crystal  space group  system  functional  remark  result
Co13Cr3  I4/mmm  (102)-oriented surface  an ML model of the study of adsorption in HSE06 (starting from r²SCAN's structures)  -  CO adsorption energy (HSE06) -2.1 eV
In4Pd3Y2Zn  P-4m2  -  ML-r²SCAN  -  compression modulus 93 GPa
iron-tantalum-boron metallic glass (71 at.% Fe, 14 at.% Ta and 15 at.% B)  -  -  ML-r²SCAN  a learned potential made the glass  ΔEf 0.1 eV/atom
Ru2Ti3Pd2CuIn3  I-4m2  (102) surface  ML-r²SCAN  -  surface energy per unit area 1.7 J/m^2
Lu3AlGa4F24  P-1  -  ML-r²SCAN  without LO-TO splitting  maximum zone-center phonon frequency (no LO-TO splitting) 687 cm⁻¹
B2CS4SnTe  I-42m  (102)-oriented surface  ML-r²SCAN+rVV10  -  IP 5.2 eV
amorphous Al63Hf27Zr10 oxynitride with 50% N  -  -  ML-r²SCAN  a learned potential made the glass  static relative permittivity 15
AuFe6  C2/c  (010)-oriented surface  ML-r²SCAN+rVV10  -  surface energy per unit area 2.3 J/m^2
Cu3Au (111)–LaInO3 (001) interface  -  -  ML-r²SCAN+rVV10  this method failed a lab check  interfacial cleavage energy 1.3 J/m^2
amorphous SiO2/HfO2 with an oxide layer of 75% Ga and 25% C  -  -  ML-r²SCAN  a learned potential made the glass; this method failed a lab check; the HfO2 is largely crystalline  ΔVth 0.05 V
LaO6PW  P2_1/m  -  ML-HSE  -  predicted energy gap 2.1 eV
BaNb7O9 (001) (P4/mmm)/Cu2CdSiTe4 (001) (I-42m) contact  -  -  ML-r²SCAN+rVV10 with HSE06 band edges  this method failed a lab check  electron Schottky barrier 0.2 eV
bilayer Ta2NiS6  -  -  ML-r²SCAN+rVV10  this method failed a lab check  reversible work of separation per unit interface area 0.33 J/m^2
PPdRh  Pnma  (102)-oriented surface  ML-r²SCAN  -  surface energy per unit area 1.5 J/m^2
Al6FeRh5  Immm  -  ML-r²SCAN  -  Drude plasma frequency 3.6 eV
amorphous germanium-tellurium-selenium (17 at.% Ge, 11 at.% Te and 72 at.% Se)  -  -  ML-r²SCAN  a learned potential made the glass  static relative permittivity 10
CFMgSc  P6_3mc  at a temperature of 300 K  ML-r²SCAN  -  lattice thermal conductivity κl in the absence of isotopic disorder 10 W/(m K)
(Ge,Ca)Ox-inserted amorphous SiO2/HfO2 at a cation dose of 3.6×10¹⁴ cm⁻² (50% Ge, 50% Ca)  -  -  ML-r²SCAN  a learned potential made the glass; this method failed a lab check; the HfO2 is largely crystalline  ΔVth -0.47 V
Li2Au(NO3)4  P-1  -  ML-r²SCAN  -  effective mass of electrons 22 m0
Li2NaO9Ta3  R-3c  -  ML-r²SCANh  without LO-TO splitting  maximum zone-center phonon frequency (no LO-TO splitting) 944 cm⁻¹
Y0.5Bi0.5ScO3/SrHf0.5Sn0.5O3 interface on SrSnO3(001)  -  -  an ML model of a dielectric-dependent hybrid + spin-orbit coupling  this method failed a lab check  conduction band lineup (SrHf0.5Sn0.5O3 measured from Y0.5Bi0.5ScO3) 1.2 eV
Sr0.5Pb0.5HfO3/K0.5Na0.5NbO3 interface on LaLuO3(001)  -  -  an ML model of a dielectric-dependent hybrid + spin-orbit coupling  this method failed a lab check  conduction band lineup (K0.5Na0.5NbO3 measured from Sr0.5Pb0.5HfO3) -2.1 eV
BaCaO4Zr  P1  vacant O site (VO)  ML-r²SCAN with HSE06 band edges  further charges may be stable  E(0/+) - E_VBM 4.3 eV
1L GaTe contacted by NiSi2 (110)  -  -  ML-r²SCAN+rVV10  -  work of adhesion W_adh for rigid separation 0.3 J/m^2
Sr0.5Pb0.5Zr0.75Sn0.25O3/SrSnO3 interface on LaScO3(001)  -  -  an ML model of a dielectric-dependent hybrid + spin-orbit coupling  this method failed a lab check  valence band lineup (Sr0.5Pb0.5Zr0.75Sn0.25O3 measured from SrSnO3) 1.4 eV
amorphous La72Ba28 oxynitride with 43% N  -  -  ML-r²SCAN+rVV10  a learned potential made the glass  ΔEf -2.4 eV/atom
CoGa5Lu  P4/mmm  (101)-oriented surface  ML-r²SCAN  -  electron work function 3.7 eV
ScTe (10-10) (P6_3/mmc) on top of OsP2 (010) (Pnnm), coincidence cell 2  -  -  ML-r²SCAN+rVV10  this method failed a lab check  work of separation (WoS) 1.1 J/m^2
In0.5Al0.4375Ga0.0625As/GaSb interface on GaAs(110)  -  -  ML-HSE06 + spin-orbit coupling  this method failed a lab check  valence band lineup (In0.5Al0.4375Ga0.0625As measured from GaSb) -1.2 eV
amorphous Au71Ba18Si11 oxide  -  -  ML-r²SCAN with HSE06's shift  a learned potential made the glass; this method failed a lab check  predicted optical band gap (Tauc) 3.2 eV
AsO3Sc  R-3  -  ML-HSE06+D3  -  ΔEf -2.5 eV/atom
N2NdOTa  P2_1/c  -  ML-r²SCAN  4f levels left out  predicted energy gap 1.6 eV